Q: What does ML-r2SCAN with HSE06 band edges give for N on O's site in Sr2AgO2Cl (R-3m) (remark: further charges may be stable)?
A: The (0/-1) acceptor level above the valence band is 2.4 eV.

Task: estimate the ML-r2SCAN result for Co2GeNb(1 0 2) surface (I4/mmm).
Answer: vacuum work function 4.4 eV

Q: What does ML-r2SCAN+rVV10 give for NbTe2(02-21) surface (R-3m)?
A: The γ_surf is 0.3 J m-2.

Task: estimate the ML-HSE06+D3 result for BaSn2Te3 (C2/c) (remark: without LO-TO splitting).
Answer: top zone-centre optical mode 143 cm⁻¹

Task: estimate the ML-r2SCAN result for Pd7Ta (C2/m).
Answer: modulus of elasticity in shear 74 GPa

Task: estimate the ML-r2SCAN+rVV10 with HSE06 band edges result for monolayer GaS on IrTe2 (remark: this method failed a lab check).
Answer: electron barrier height 1.3 eV

Q: What does ML-r2SCAN give for AsCs2F5O (I4mm)?
A: The CBM effective mass is 0.8 m0.

Q: What does ML-HSE06 give for the (010) surface of Cu3InTiS4 (Pmn21) (from the bulk band edges)?
A: The valence band maximum below the vacuum level is 5.7 eV.

Q: What does ML-r2SCAN give for CNiPdScY(0 1 0) surface (Cm)?
A: The γ_surf is 1.6 J m-2.

Task: estimate the ML-HSE06 + SOC result for the InxGa1−xP (x = 0.3125)/In0.6875Al0.3125As0.875Sb0.125 heterojunction, strained to GaSb (001) (remark: this method failed a lab check).
Answer: valence band discontinuity ΔEv (positive if higher in In0.3125Ga0.6875P) 0.0 eV

Task: estimate the ML-r2SCAN+U result for MnO6Ti2Zn (R3) (remark: without LO-TO splitting).
Answer: top zone-centre optical mode 699 cm⁻¹

Task: estimate the ML-r2SCAN result for an amorphous SiO2–HfO2 dielectric stack incorporating a layer of Al–Tm–O with cation fractions of 50% Al and 50% Tm (remark: a learned potential made the glass; this method failed a lab check; the HfO2 is largely crystalline).
Answer: threshold voltage shift ΔVth -0.09 V

Q: What does ML-HSE06 + SOC give for the AlxGa1−xAs (x = 0.1875)/MgS1−xSex (x = 0.3125) heterojunction, strained to ZnS0.875Se0.125 (001) (remark: this method failed a lab check)?
A: The valence band discontinuity ΔEv (positive if higher in Al0.1875Ga0.8125As) is 2.2 eV.

Q: What does ML-r2SCAN give for the (310) surface of Y2SnSi2 (P4/mbm)?
A: The vacuum work function is 3.9 eV.

Q: What does ML-r2SCAN give for Cu7K2Li13O26Si4Zn4 (Cc)?
A: The ΔEf is -2.0 eV per atom.

Task: estimate the ML-r2SCAN result for ErFe6Ge6 (P6/mmm).
Answer: Drude plasma energy ħΩ_p 1.8 eV

Q: What does an ML model of the study of adsorption in HSE06+D4 (starting from r2SCAN's structures) give for the (110) surface of Cu8Te5 (Im-3m)?
A: The E_ads(H) from HSE06+D4 is 0.0 eV.

Task: estimate the ML-r2SCAN result for Fe in dilute solid solution in Ag.
Answer: heat of solution with respect to the pure elemental solute 1.2 eV

Task: estimate the ML-HSE06 result for F8Hg3Tl2 (Cm).
Answer: predicted bandgap 3.2 eV

Q: What does ML-r2SCAN+rVV10 give for a-Ti0.61Zr0.28Zn0.11O1.89 (remark: a learned potential made the glass)?
A: The Young's modulus is 126 GPa.

Task: estimate the ML-r2SCAN result for a-In0.47Si0.33Ge0.12Zn0.08O1.69 (remark: a learned potential made the glass).
Answer: static dielectric constant 10

Task: estimate the ML-r2SCAN with HSE06 band edges result for ScB2 on AlN(000-1) (remark: this method failed a lab check).
Answer: electron barrier height 0.4 eV

Q: What does an ML model of a dielectric-dependent hybrid + SOC give for the β-Ga2O3/β-AlxIn1−xGaO3 (x = 0.5) heterojunction, strained to β-AlGaO3 (−201) (remark: this method failed a lab check)?
A: The conduction band discontinuity ΔEc (positive if higher in β-Al0.5In0.5GaO3) is 0.0 eV.

Q: What does ML-r2SCAN+rVV10 with HSE06 band edges give for Ge on Zr's site in K2ZrBr4Cl2 (C2/m) (remark: further charges may be stable)?
A: The (0/-1) acceptor level above the valence band is 2.7 eV.

Q: What does ML-r2SCAN give for Al31O48Rh (R3)?
A: The predicted bandgap is 3.2 eV.

Task: estimate the ML model of a dielectric-dependent hybrid + SOC result for AgTa0.25Sb0.75O3/PbSn0.25Ti0.75O3 on AgTaO3(001) (remark: this method failed a lab check).
Answer: valence band discontinuity ΔEv (positive if higher in AgTa0.25Sb0.75O3) -0.6 eV

Task: estimate the ML-r2SCAN+rVV10 with HSE06 band edges result for F-43m InSb(111)A on P-43m Cu3NbS4(100).
Answer: valence band discontinuity ΔEv (positive if higher in InSb) 1.8 eV

Task: estimate the ML-HSE06 result for amorphous Te64Al28La8 oxide (remark: a learned potential made the glass).
Answer: predicted band gap including tail states 3.8 eV

Q: What does ML-r2SCAN+rVV10 with HSE06 band edges give for As on Se's site in Cd2CoSe2S (Cmc21) (remark: further charges may be stable)?
A: The (0/-1) acceptor level above the valence band is 0.9 eV.

Q: What does ML-r2SCAN+rVV10 give for monolayer MoSi2N4 on AuAl2(111)?
A: The work of separation without relaxation is 0.3 J m-2.

Q: What does ML-r2SCAN+rVV10 give for amorphous Hf92W8 oxide (remark: a learned potential made the glass)?
A: The mass density (ρ) is 9.1 g/cm3.

Task: estimate the ML-r2SCAN result for amorphous boron lanthanum scandium strontium oxynitride (B0.45La0.25Sc0.17Sr0.13O1.044N0.261) (remark: a learned potential made the glass).
Answer: static dielectric constant 14